Rough figures, taken from calculations and perturbed at random

Compound, System, Functional, Remark, Binding energy (positive if they attract) (Si_Hf(+1) + Y_Hf(+1) → Si_Hf–Y_Hf(+2)) [eV]
monoclinic HfO2, Si in place of one Hf atom paired with Y on the Hf site, approximate HSE06, the host may rearrange around Y_Hf(+1), 0.73